{"compound": "Sr3Al5", "space_group": "P-1", "method": "ML-DFT (r2SCAN)", "bulk elastic modulus [GPa]": 39.7}
{"compound": "MgZnSnSb2Te", "space_group": "P3m1", "method": "ML-r2SCAN+rVV10", "bulk elastic modulus [GPa]": 44.3}
{"compound": "La15Tl2Fe3O15", "space_group": "P63/m", "method": "ML-DFT (r2SCAN)", "bulk elastic modulus [GPa]": 86}
{"compound": "Ca8PtSn2", "space_group": "C2/m", "method": "ML-DFT (r2SCAN)", "bulk elastic modulus [GPa]": 31.8}
{"compound": "Sr2Zn3Si", "space_group": "Fmmm", "method": "ML-r2SCAN+rVV10", "bulk elastic modulus [GPa]": 47.5}
{"compound": "Mn6Zn5Cd9Se20", "space_group": "Pmc21", "method": "ML-r2SCAN+rVV10", "bulk elastic modulus [GPa]": 58}
{"compound": "CsSc2ThTe2", "space_group": "P4/mmm", "method": "ML-DFT (r2SCAN)", "bulk elastic modulus [GPa]": 43.8}
{"compound": "Mg3MnRh4", "space_group": "Pmmm", "method": "ML-DFT (r2SCAN)", "bulk elastic modulus [GPa]": 138}